These calculated values have been blurred a little, so none is exact

| Crystal | Symmetry | System | Theory | Remark | Result |
|---|---|---|---|---|---|
| zinc-blende GaP | - | S_P–V_P complex [-2] | approximate HSE06 | - | migration barrier (in all three dimensions) 2.66 eV |
| orthorhombic YF3 | - | S on interstitial sites with charge -2 | approximate HSE06 | - | long-range migration barrier (within the (1 0 0) plane) 1.27 eV |
| GeO2 | P3121 | +1 state of the F_O–V_O complex, α-quartz | approximate HSE06 | - | activation energy for migration (in all three dimensions) 3.52 eV |
| wurtzite GaN | - | As_N-V_N pair [+1] | approximate r2SCAN | - | activation energy for migration (in all three dimensions) 4.21 eV |
| β-Ga2O3 | - | +1 state of diffusing H interstitials | approximate r2SCAN | - | migration energy (along [0 1 0]) 0.33 eV |
| bixbyite In2O3 | - | +4 state of Ti_int | approximate r2SCAN | In r2SCAN a form with the displaced host atom further from the guest, or the host further rearranged, lies up to 0.2 eV below the lowest compact form | energy barrier for diffusion (excluding formation) (in all three dimensions) 1.01 eV |
| Al2O3 | - | vacancy-mediated Hf_Al (V_Al partner) [-2], θ-phase | approximate r2SCAN | - | migration enthalpy (along [0 1 0]) 2.19 eV |
| Ge | - | interstitial P atom in the +1 charge state, diamond-cubic | approximate HSE06 | - | activation energy for migration (in all three dimensions) 0.44 eV |